Surrogate-model predictions (not simulated directly):

With ML-r2SCAN, we obtain for the HfCo2–CdS(0001) interface an energy per unit interface area of -0.1 J m-2.

With ML-r2SCAN, we obtain for SbTe6Pd29Au3Se (space group R3m) a plasma frequency ωp of 2.7 eV.

Calculations on Hf3VC4 (space group Cmmm) with ML-r2SCAN yield a bulk modulus of 255 GPa.

Calculations on a-Te66Se16Si15Sb3 with an ML model of a learned potential yield a ρ of 4.9 g/cc.

Calculations on InAsS (space group #62) with ML-HSE06 with spin-orbit coupling where it matters, over all directions yield an average electron effective mass of 0.25 m_0.

With ML-r²SCAN+rVV10, we obtain for La4GaSe2S (space group #10) a predicted band gap Eg of 0.0 eV.

With ML-r²SCAN+rVV10, we obtain for LaSnS3 (space group #14) a bulk modulus of 44 GPa.

Calculations on the Ga0.6875In0.3125As/AlAs heterojunction, strained to AlAs0.4375P0.5625 (001) with ML-HSE06 with spin–orbit coupling (remark: this method failed a lab check) yield a conduction band lineup (AlAs measured from In0.3125Ga0.6875As) of 0.2 eV.